{"compound": "In0.75Al0.25P/In0.6875Ga0.3125P on Si(001)", "method": "ML-HSE06+SOC", "remark": "this method failed a lab check", "ΔE_v (In0.75Al0.25P relative to In0.6875Ga0.3125P) [eV]": -0.10}
{"compound": "K4Sb2S5", "space_group": "Pnma, orthorhombic", "method": "ML-r2SCAN+rVV10", "conduction-band effective mass [m₀]": 1.04}
{"compound": "amorphous MgO-PbO-P2O5 (29.9 mol% PbO and 3.1 mol% P2O5, balance MgO)", "method": "ML-r2SCAN+rVV10", "remark": "a learned potential made the glass", "formation energy per atom [eV per atom]": -2.43}
{"compound": "titanium containing dissolved bismuth at 550 kelvin", "method": "ML-r²SCAN", "grain boundary segregation free energy [eV]": -0.39}
{"compound": "LaSr/amorphous HfSiO4 stack", "method": "ML-r²SCAN", "remark": "a learned potential made the glass; this method failed a lab check", "effective work function [eV]": 3.62}
{"compound": "barium calcium tungsten oxide (Ba2CaWO6)", "space_group": "I4/m, tetragonal", "system": "Cl replacing O", "method": "ML-r2SCAN with HSE06 band edges", "remark": "further charges may be stable", "trap level E_t − E_v (+1/0) [eV]": 3.76}
{"compound": "Ag2RbVTe4", "space_group": "P-42m, tetragonal", "method": "ML-r2SCAN+rVV10", "remark": "without LO-TO splitting", "highest phonon wavenumber at q = 0 (without LO–TO splitting) [cm-1]": 270}
{"compound": "Mg2CuAl", "space_group": "P4/mmm", "method": "ML-r²SCAN", "bulk modulus [GPa]": 65}
{"compound": "Al(111)/rock salt-structured BaO(001) interface", "method": "ML-r2SCAN+rVV10 with HSE06 band edges", "n-type SBH [eV]": 0.36}
{"compound": "Cu2HfTe2Se", "space_group": "C2/m", "system": "Br on Te's site", "method": "ML-HSE", "remark": "further charges may be stable", "trap level E_t − E_v (+1/0) [eV]": 0.78}
{"compound": "ZnFe7Si4O16", "space_group": "Pc, monoclinic", "method": "ML-r2SCAN+U", "remark": "without LO-TO splitting", "highest phonon wavenumber at q = 0 (without LO–TO splitting) [cm-1]": 993}
{"compound": "Ba3Sb2Se7", "space_group": "C2/c, monoclinic", "system": "Sb vacancy, in the growth limit that most favours this defect", "method": "ML-r2SCAN+rVV10 with HSE06 band edges", "remark": "further charges may be stable", "formation energy for E_F in the middle of the band gap [eV]": 1.19}
{"compound": "Nb", "space_group": "Im-3m", "system": "dilute Si solute", "method": "ML-r²SCAN", "solution enthalpy referenced to the pure solute element [eV]": -1.10}
{"compound": "Na7Pu2NpC2O16", "space_group": "P1, triclinic", "method": "ML-HSE", "estimated band gap [eV]": 2.80}
{"compound": "LaTi on amorphous ZrO2 with 2 O/nm² between them", "method": "ML-r²SCAN", "remark": "a learned potential made the glass", "work per unit area to separate the interface without relaxation [J m⁻²]": 4.15}
{"compound": "Ca8Si4Ru3O25", "space_group": "P4_2/nmc, tetragonal", "system": "(213) slab", "method": "ML-r²SCAN", "*HCOO adsorption energy ΔE from r2SCAN [eV]": -1.58}